Estimates for ideal, clean interfaces

Calculations on Fe (110) (Im-3m) on top of SrAgP (10-10) (P63/mmc) with ML-r2SCAN+rVV10 (remark: this method failed a lab check: work of separation) yield a work per unit area to separate the interface into two free surfaces of 1.95 J/m².
Calculations on Fm-3m Ca(100) on Fd-3m MgCu2(100) with ML-r2SCAN+rVV10 yield a work per unit area to separate the interface into two free surfaces of 1.91 J/m².
With ML-r2SCAN+rVV10, we obtain for F-43m AlSb(110) on Fm-3m NiO(100) a work per unit area to separate the interface into two free surfaces of 0.72 J/m².
Calculations on Ag (100) (Fm-3m) on top of YGa2 (11-20) (P6/mmm) with ML-r2SCAN+rVV10 yield a work per unit area to separate the interface into two free surfaces of 2.06 J/m².